Estimates, from a fitted model

ML-estimated enthalpy of formation ΔH_f [eV/atom]:
GeAu3 is 0.01
Cs3MoO2F5 is -2.7
Er2WO6 is -3.3
NiS4Mo is -0.56
Co4Ge3 is -0.20
Ni9Ir2 is 0.00
BeF6Ru is -2.5
CaGdBi3O7 is -2.1